ML estimates for materials that may not exist (not calculations):

Zn in an hcp Co matrix (T = 550 K)
functional: ML-r2SCAN
grain-boundary segregation free energy ΔG_seg: -0.13 eV

tetragonal Ba₇Mg₇ScCd₂Sn₂₁ [I4̄m2]
functional: ML-r2SCAN
B0: 40.6 GPa

Co₆₆W₇B₂₇ metallic glass (at.%)
functional: ML-r2SCAN
remark: a learned potential made the glass; the modulus is about 15% above a fully relaxed glass's
modulus of elasticity: 207 GPa

GaSi on a-ZrO₂, with 7 interfacial O atoms per nm²
functional: ML-r2SCAN
remark: a learned potential made the glass
unrelaxed interfacial separation energy per unit area: 3.00 J m-2

trigonal ThSiI [P3̄m1]
functional: ML-HSE06
estimated band gap: 0.00 eV

1L-PtTe₂ supported on NiAl(110)
functional: ML-r²SCAN+rVV10
unrelaxed separation energy per unit area: 1.08 J m-2

cubic Zn₂Fe₂₁B₆ [Fm3̄m], (1 1 1) facet
functional: ML-r2SCAN
surface formation energy: 2.27 J m-2

hexagonal Ca₃Bi₄As₂O₁₈ [P6₃/mmc]
functional: ML-r²SCAN+rVV10
static dielectric constant ε0: 13.4